# Approximate values from a learned model for possibly hypothetical materials (not simulated directly)

[ML-DFT (r2SCAN)] tetragonal Sn4Pt3RhSr2 (P-4m2): resistivity times mean free path = 16.3 ×10⁻¹⁶ Ω m²
[ML-DFT (r2SCAN)] monoclinic CoTiP (P21/m): resistivity times mean free path = 44.2 ×10⁻¹⁶ Ω m²
[ML-DFT (r2SCAN)] cubic Rh2NiF4 (Fd-3m): resistivity times mean free path = 34.9 ×10⁻¹⁶ Ω m²
[ML-DFT (r2SCAN)] tetragonal Ir2SrB2 (I4/mmm): resistivity times mean free path = 40.3 ×10⁻¹⁶ Ω m²
[ML-DFT (r2SCAN)] Sr2Ba (I4/mmm): resistivity times mean free path = 39.2 ×10⁻¹⁶ Ω m²
[ML-DFT (r2SCAN)] hexagonal AuSn2Al3Y2La (P-62m): resistivity times mean free path = 21.4 ×10⁻¹⁶ Ω m²
[ML-DFT (r2SCAN)] orthorhombic SnAlIn4O (Cmcm): resistivity times mean free path = 16.8 ×10⁻¹⁶ Ω m²
[ML-DFT (r2SCAN)] IrPd2Zn4 (P-3m1): resistivity times mean free path = 13.1 ×10⁻¹⁶ Ω m²